Sr3LaGdS6 (space group R-3c) was studied in ML-r2SCAN and r2SCAN+rVV10, where its static permittivity equals 14.8.
tetragonal SrFe4Sb2O12 (space group I4/m, No. 87) was studied in ML-r2SCAN+U and HSE06, where its static permittivity equals 17.6.
Within ML-r2SCAN+U, with HSE06's ε∞, orthorhombic LiTiMoO4 (space group Cmcm, No. 63) is found to have a static permittivity of 12.1.
triclinic BaIn3Ag6B3Te12S2 (space group P-1, No. 2) was studied in ML-r2SCAN and r2SCAN+rVV10, where its static permittivity equals 13.1.
Ba12Si3GeO20 (space group P-6c2) was studied in ML-r2SCAN meta-GGA, where its static permittivity equals 16.0.
tetragonal Ba3HgOAs2 (space group P4/mmm, No. 123) was studied in ML-r2SCAN meta-GGA, where its static permittivity equals 27.3.
NaBeN (space group Cm) was studied in ML-r2SCAN meta-GGA, where its static permittivity equals 7.7.
orthorhombic SrCa2WN4 (space group Pbca, No. 61) was studied in ML-r2SCAN meta-GGA, where its static permittivity equals 12.8.
tetragonal Cd2BrS (space group I-42d, No. 122) was studied in ML-HSEsol, where its static permittivity equals 8.9.
monoclinic La2CaGeO6 (space group P2_1/c, No. 14) was studied in ML-r2SCAN+U and HSE06, where its static permittivity equals 22.8.
Within ML-r2SCAN meta-GGA, tetragonal Ba2SeF2 (space group I4/mmm, No. 139) is found to have a static permittivity of 11.5.
Within ML-r2SCAN meta-GGA, rhombohedral Mg8Nb4CrWO24 (space group R-3, No. 148) is found to have a static permittivity of 38.5.
Within ML-r2SCAN and r2SCAN+rVV10, monoclinic Rb2Ba3Ge2Sb2S10 (space group C2/m, No. 12) is found to have a static permittivity of 12.9.
Within ML-r2SCAN and r2SCAN+rVV10, BaSr4Te5 (space group I4/mmm) is found to have a static permittivity of 10.6.
orthorhombic PbLa2ZrO7 (space group Imma, No. 74) was studied in ML-r2SCAN meta-GGA, where its static permittivity equals 25.9.
monoclinic Ca3Mg2V3O12F (space group C2/m, No. 12) was studied in ML-r2SCAN meta-GGA, where its static permittivity equals 11.6.